Surrogate-model predictions

YGe$_{3}$(021) [Cmcm]/DyCl$_{3}$(001) [Cmcm] interface / ML-estimated r2SCAN+rVV10 (remark: this method failed a lab check: work of separation) / work of separation W$_{sep}$: 0.46 J/m²
Pm-3n V3Si(111) on P-3m1 TiSe2(0001) / ML-estimated r2SCAN+rVV10 / work of separation W$_{sep}$: 2.11 J/m²
Co(10$\bar{1}$0) [P6$_{3}$/mmc]/Ta$_{2}$Ni(211) [I4/mcm] interface / ML-estimated r2SCAN+rVV10 / work of separation W$_{sep}$: 5.19 J/m²
FeAl$_{3}$Si$_{2}$(110) [Pbcn]/CsO(011) [Immm] interface / ML-estimated r2SCAN+rVV10 (remark: this method failed a lab check: work of separation) / work of separation W$_{sep}$: 0.46 J/m²
CaAg(010) [Cmcm]/Ge(111) [Fd$\bar{3}$m] interface / ML-estimated r2SCAN+rVV10 (remark: this method failed a lab check: work of separation) / work of separation W$_{sep}$: 1.86 J/m²
I-43d Th3P4(110) on Fm-3m Mg2Si(110) / ML-estimated r2SCAN+rVV10 / work of separation W$_{sep}$: 1.51 J/m²
Pd(001) on a La$_{2}$SiO$_{5}$(100) substrate / ML-estimated r2SCAN+rVV10 (remark: this method failed a lab check: a work of adhesion's change between two substrates) / work of separation W$_{sep}$: 1.13 J/m²
C2/m TiO(20-1) on Im-3m Fe(110) / ML-estimated r2SCAN+rVV10 / work of separation W$_{sep}$: 3.56 J/m²
CrI$_{3}$(0001) [R$\bar{3}$]/LaOF(101) [P4/nmm] interface / ML-estimated r2SCAN+rVV10 / work of separation W$_{sep}$: 0.3 J/m²
Tc(0001) [P6$_{3}$/mmc]/BaHBr(001) [P4/nmm] interface / ML-estimated r2SCAN+rVV10 (remark: this method failed a lab check: work of separation) / work of separation W$_{sep}$: 0.59 J/m²
CaO$_{2}$(001) [I4/mmm]/Zr$_{3}$GeO$_{8}$(001) [I$\bar{4}$2m] interface / ML-estimated r2SCAN+rVV10 / work of separation W$_{sep}$: 0.57 J/m²
I4/mmm Gd2BiO2(101) on P4/mbm YB4(100) / ML-estimated r2SCAN+rVV10 / work of separation W$_{sep}$: 2.39 J/m²
Cd(0001) on a B-terminated W$_{2}$B(001) substrate / ML-estimated r2SCAN+rVV10 (remark: this method has passed no lab check, and failed one on pairs that react) / work of separation W$_{sep}$: 1.73 J/m²
Ta$_{2}$AlC(0001) [P6$_{3}$/mmc]/Si(100) [Fd$\bar{3}$m] interface / ML-estimated r2SCAN+rVV10 (remark: this method failed a lab check: work of separation) / work of separation W$_{sep}$: 3.97 J/m²
TiAl$_{3}$(112) [I4/mmm]/Pd(100) [Fm$\bar{3}$m] interface / ML-estimated r2SCAN+rVV10 / work of separation W$_{sep}$: 4.6 J/m²
LaMg$_{2}$(111) [Fd$\bar{3}$m]/NiSb$_{2}$(010) [Pnnm] interface / ML-estimated r2SCAN+rVV10 / work of separation W$_{sep}$: 2.43 J/m²
MgPd(110) [Pm$\bar{3}$m]/La$_{2}$Zr$_{2}$O$_{7}$(110) [Fd$\bar{3}$m] interface / ML-estimated r2SCAN+rVV10 (remark: this method failed a lab check: work of separation) / work of separation W$_{sep}$: 0.77 J/m²
Mo$_{2}$C(010) [Pbcn]/CdGeAs$_{2}$(110) [I$\bar{4}$2d] interface / ML-estimated r2SCAN+rVV10 (remark: this method failed a lab check: work of separation) / work of separation W$_{sep}$: 2.47 J/m²
IrGe$_{4}$(0001) [P3$_{1}$21]/HfS$_{2}$(0001) [P$\bar{3}$m1] interface / ML-estimated r2SCAN+rVV10 (remark: this method failed a lab check: work of separation) / work of separation W$_{sep}$: 0.72 J/m²
CuMnAs(100) [P4/nmm]/Pt$_{2}$Si(112) [I4/mmm] interface / ML-estimated r2SCAN+rVV10 / work of separation W$_{sep}$: 2.54 J/m²
TaN(10$\bar{1}$1) [P$\bar{6}$2m]/CaMnO$_{3}$(010) [Pnma] interface / ML-estimated r2SCAN+rVV10 (remark: this method failed a lab check: work of separation) / work of separation W$_{sep}$: 2.92 J/m²
HfRu(100) [Pm$\bar{3}$m]/PdSb$_{2}$(110) [Pa$\bar{3}$] interface / ML-estimated r2SCAN+rVV10 / work of separation W$_{sep}$: 3.39 J/m²
CuAu(110) [P4/mmm]/Mg$_{2}$Sn(111) [Fm$\bar{3}$m] interface / ML-estimated r2SCAN+rVV10 (remark: this method failed a lab check: work of separation) / work of separation W$_{sep}$: 1.66 J/m²
YbSi$_{2}$(10$\bar{1}$1) [P6/mmm]/Zr$_{5}$Ge$_{3}$(10$\bar{1}$0) [P6$_{3}$/mcm] interface / ML-estimated r2SCAN+rVV10 / work of separation W$_{sep}$: 2.54 J/m²